Surrogate-model predictions for real and hypothetical materials (not calculations).

We ran ML-r2SCAN on RaHfS₃(0 1 0) [Immm, no. 71] (from the bulk band edges) and found that its ionization potential is 5.83 eV. We ran ML-r2SCAN on Sm₂Sn₂O₇(3 3 1) [Fd-3m, no. 227] (remark: 4f levels left out) and found that its ionization potential is 5.33 eV. When a Si(P) center in AlP [F-43m, no. 216] is calculated with an ML model of the study of a defect (r2SCAN, against HSE06's band edges, with one trapped carrier's self-interaction removed) (remark: further charges may be stable), the defect's formation energy in mid-gap, under the growth that favours it is 1.33 eV. We ran ML-r2SCANh on PbCr₇PtGa₁₅O₃₆ [P1, no. 1] and found that its predicted band gap is 2.19 eV. When Sr₀.₅Ba₀.₅TiO₃/Y₀.₅La₀.₅ScO₃, strained to SrHf₀.₂₅Ti₀.₇₅O₃ (001) is calculated with an ML model of a dielectric-dependent hybrid with spin–orbit coupling (remark: this method failed a lab check), the electron barrier from the first layer into the second is 2.78 eV. We ran ML-r2SCAN+rVV10 with HSE06 band edges on MgAl₂C₂(0001) grown on Ta₃N₅(001) and found that its valence offset (film less substrate) is 1.40 eV. When Ho6TaO12 [Pc] is calculated with ML-r2SCAN, the formation energy is -3.71 eV per atom. When IrAg(0 0 1) [Pnma, no. 62] is calculated with ML-PBEsol, the surface energy is 1.12 J/m². We ran ML-r2SCAN on CePdZrGe₂(1 1 2) [P4/nmm, no. 129] and found that its work function is 3.82 eV. When Tb₃HfS₆ [P2₁/m, no. 11] is calculated with ML-r2SCAN+rVV10, the plasma frequency is 1.38 eV. When S vacancy in Ba4HfS6 [R-3c] is calculated with ML-r2SCAN+rVV10 with HSE06 band edges (remark: further charges may be stable), the transition level above valence band (+1/0) is 2.68 eV. When the Zr₃Au/BP(001) contact is calculated with ML-r2SCAN, the interface energy is 0.34 J/m².